Rough figures, taken from calculations and perturbed at random

Formula, Space group, System, Theory, Remark, Result
wurtzite ZnO, -, Mg on Zn's site next to a vacancy of Zn, approximate HSE06, -, stabilization energy of the pair in Mg_Zn(0) + v_Zn(-2) → Mg_Zn–v_Zn(-2) 0.45 eV
diamond cubic Si, Fd-3m, 1NN complex of substitutional Bi on the Si site with an extra Ni atom between lattice sites, approximate HSE06, -, pair binding energy at total charge +1 -0.43 eV
CoSi2, -, "vacancy-assisted Mn on Co sites (with V_Co), fluorite-type", approximate r2SCAN, "The search reached its limit of time before it had tried every likely hop, so a lower path is likelier than usual", migration barrier (at least along [0 1 1]) 2.07 eV
β-Si3N4, -, nearest-neighbour configuration of the N vacancy and O on the N sublattice, approximate HSE06, -, binding energy of the pair in charge state 0 1.62 eV
InGaAs2, P-4m2, "migration of interstitial lithium, ordered zinc-blende, charge +1", approximate r2SCAN, -, kinetic barrier to long-range diffusion (within the (0 0 1) plane) 0.5 eV
ZrN, Fm-3m, "vacancy-mediated platinum diffusion, rock-salt, on Zr's site, paired with a vacancy of Zr", approximate r2SCAN, -, migration barrier (in all three dimensions) 3.16 eV
HfSiO4, I41/amd, nearest-neighbour pair of substitutional N on the O site and interstitial H, approximate HSE06, N_O–H_i(-2) is lower with its parts further apart, transition level above valence band (0/-2) 6.21 eV
wurtzite GaN, -, Mn on Ga's site next to P on N's site, approximate HSE06, -, binding energy (positive if they attract) (Mn_Ga(+2) + P_N(0) → Mn_Ga–P_N(+2)) 1.25 eV
zinc-blende SiGe, F-43m, "B_Si-V_Si pair, an ordered alloy", approximate HSE06, B_Si–v_Si can rearrange into a lower defect; B_Si(-1) can rearrange into a lower defect, "complex binding energy, B_Si(-1) + v_Si(-1) → B_Si–v_Si(-2) -0.3 eV"
zinc-blende AlAs, F-43m, Be_Al-H_i pair, approximate HSE06, -, binding energy (positive if they attract) (between neutral defects) 3.13 eV
cubic InP, F-43m, complex of Cd replacing an In atom and substitutional Cd on the In sublattice, approximate HSE06, the host may rearrange around Cd_In–Cd_In(+1), binding energy at E_F = the valence band's top 0.15 eV
monoclinic HfO2, -, nearest-neighbour configuration of W substituting for Hf and the H_i defect, approximate HSE06, -, E(0/-1) − E_VBM 4.73 eV
hexagonal La2O3, P-3m1, V_O defect as a nearest neighbour of a vacancy left by a missing O atom, approximate HSE06, -, position of the +3/+2 level above the VBM 3.73 eV
ZrO2, P21/c, "+2 state of Pd atom at an interstitial site, monoclinic", approximate r2SCAN, -, migration enthalpy (within the (1 0 0) plane) 3.62 eV
α-quartz SiO2, -, single C atom replacing Si paired with Zr occupying one Si site at nearest-neighbour distance, approximate HSE06, -, +1/0 transition level relative to the CBM (downward) 6.96 eV
CdTe, F-43m, "La_i [+3], zinc-blende", approximate r2SCAN, "The lowest form's or the saddle's largest moves, in the smaller cell and then in HSE06, add up to over 0.8 Å, so HSE06's value is less sure", hopping barrier for long-range diffusion (in all three dimensions) 1.14 eV
β-Ga2O3, C2/m, one Sn atom in place of a host Ga atom paired with an empty O lattice site at nearest-neighbour distance, approximate HSE06, -, fixed-charge binding energy for Sn_Ga(+1) + v_O(0) → Sn_Ga–v_O(+1) 0.41 eV
C, -, "Hf interstitial, q = +1, diamond-cubic, unpaired electrons: 1", approximate r2SCAN, "In r2SCAN a form with the displaced host atom further from the guest, or the host further rearranged, lies up to 1.2 eV below the lowest compact form", kinetic barrier to long-range diffusion (in all three dimensions) 2.06 eV
BeO, -, "diffusing Ti interstitials in the +4 charge state, wurtzite", approximate r2SCAN, In r2SCAN another form that isn't compact lies up to 0.1 eV below the one that the barrier counts from, migration barrier (within the (0 0 1) plane) 1.47 eV
4H-SiC, -, complex of an empty Si lattice site and Sc substituting for Si at nearest-neighbour separation, approximate HSE06, Sc_Si–v_Si(-1) can rearrange into a lower defect; Sc_Si–v_Si can rearrange into a lower defect; v_Si can rearrange into a lower defect, fixed-charge binding energy for Sc_Si(-1) + v_Si(0) → Sc_Si–v_Si(-1) 0.62 eV
InGaZnO4, P2/m, "Li on Zn's site next to a vacancy of Ga, an ordered alloy", approximate HSE06, Li_Zn–v_Ga(-3) can rearrange into a lower defect; Li_Zn–v_Ga(-4) can rearrange into a lower defect; Li_Zn–v_Ga(-4) may not be converged; Li_Zn–v_Ga can rearrange into a lower defect, "-3/-4 level, VBM-referenced 2.29 eV"
zinc-blende GaAs, F-43m, nearest-neighbor pair of a hydrogen atom at an interstitial site and the arsenic vacancy, approximate HSE06, v_As–H_i can rearrange into a lower defect; v_As can rearrange into a lower defect, complex binding energy for total charge 0 2.66 eV
"Hf0.5Zr0.5O2 in hafnia's polar orthorhombic form, with Hf and Zr in alternate (001) planes", -, yttrium in place of one hafnium atom beside titanium substituting for hafnium, approximate HSE06, -, binding energy with pair and constituents neutral 0.83 eV
hexagonal BN, -, B on N's site next to C on N's site, approximate HSE06, B_N–C_N(-3) may not be converged, transition level above valence band (-2/-3) 5.35 eV